{"compound": "amorphous Hf80Sc20 oxide", "method": "ML-r²SCAN+rVV10", "remark": "a learned potential made the glass", "mass density [g/cm³]": 8.6}
{"compound": "Mg2PaN3(100) slab", "space_group": "No. 12", "method": "ML-r2SCAN", "surface formation energy [J/m²]": 1.0}
{"compound": "amorphous Hf53Ca31Ba16 oxide", "method": "ML-r²SCAN+rVV10", "remark": "a learned potential made the glass", "formation energy per atom [eV atom⁻¹]": -3.5}
{"compound": "HfB2 (11-20) [P6/mmm]/FeAs2 (101) [Pnnm] Schottky contact", "method": "ML-r²SCAN+rVV10 with HSE06 band edges", "remark": "this method failed a lab check", "n-type Schottky barrier [eV]": 0.6}
{"compound": "amorphous As55Te45", "method": "an ML model of a learned potential", "mass density [g/cm³]": 5.3}
{"compound": "Li3GdAt6", "space_group": "No. 115", "method": "ML-r²SCAN+rVV10", "hole effective mass mp* [m₀]": 1.1}
{"compound": "Ta6ZnCr3Co", "space_group": "R3m", "method": "ML-r2SCAN", "elastic shear modulus [GPa]": 87}
{"compound": "ZrScAl8AgAs4Se10", "space_group": "No. 2", "method": "ML-r²SCAN and r²SCAN+rVV10", "static dielectric constant ε0": 11}
{"compound": "amorphous 35SiO2–32ZnO–28HfO2–5TiO2 (mol%)", "method": "ML-r2SCAN", "remark": "a learned potential made the glass", "static dielectric constant ε0": 11}
{"compound": "TlAgAl2Si2O8", "space_group": "No. 119", "method": "ML-r2SCAN", "predicted energy gap [eV]": 3.6}
{"compound": "Co3InSnS2", "space_group": "R-3m", "system": "P on S's site", "method": "ML-r²SCAN with HSE06 band edges", "remark": "further charges may be stable", "(1+/0) CTL above the VBM [eV]": 0.2}
{"compound": "ScF3 (100) [Pm-3m]/MnTe (10-10) [P63/mmc] junction", "method": "ML-r²SCAN+rVV10 with HSE06 band edges", "valence band lineup (ScF3 measured from MnTe) [eV]": -6.3}
{"compound": "BaTiSe3", "space_group": "Cmc21", "method": "ML-r²SCAN+rVV10", "remark": "without LO-TO splitting", "highest optical phonon frequency at Γ [cm⁻¹]": 315}
{"compound": "P42/mnm CrO2(110) on P63/mmc V2AlC(0001)", "method": "ML-r²SCAN+rVV10", "remark": "this method failed a lab check", "separation work [J/m²]": 5.0}
{"compound": "Ca3BiN (110) [Pm-3m] covered by CsAuCl3 (001) [I4/mmm]", "method": "ML-r²SCAN+rVV10", "remark": "this method failed a lab check", "separation work [J/m²]": 1.0}
{"compound": "amorphous Si51Ti49 oxide", "method": "an ML model of a learned potential", "mass density [g/cm³]": 2.9}
{"compound": "Hf5ZrRu6", "space_group": "Cmmm", "method": "ML-r2SCAN", "Drude plasma frequency [eV]": 4.3}
{"compound": "MgZn2Te2S", "space_group": "No. 36", "system": "V_Te defect, in the growth that favours it most", "method": "ML-r²SCAN+rVV10 with HSE06 band edges", "remark": "further charges may be stable", "defect formation energy E^f for a mid-gap Fermi level [eV]": 2.4}
{"compound": "largely disordered Ir3La/a-HfO2 stack", "method": "ML-r2SCAN", "remark": "a learned potential made the glass; this method failed a lab check", "effective work function (EWF) [eV]": 4.0}
{"compound": "LuCaAsO(001) slab", "space_group": "No. 129", "method": "ML-r2SCAN", "valence band maximum below the vacuum level [eV]": 3.3}
{"compound": "C16H18O2", "space_group": "No. 15", "system": "V_O defect", "method": "ML-r²SCAN with HSE06 band edges", "remark": "further charges may be stable", "(1+/0) CTL above the VBM [eV]": 1.1}
{"compound": "Rh3Al on amorphous SiO2", "method": "ML-r2SCAN", "remark": "a learned potential made the glass", "unrelaxed Wad [J/m²]": 0.7}
{"compound": "FeAu2Zn", "space_group": "No. 139", "method": "ML-r2SCAN", "incompressibility [GPa]": 146}
{"compound": "Sr2MnS3", "space_group": "No. 31", "method": "ML-r2SCAN", "average lattice thermal conductivity κL at 300 K without isotope scattering (Boltzmann transport equation, r2SCAN) [W/(m·K)]": 2.2}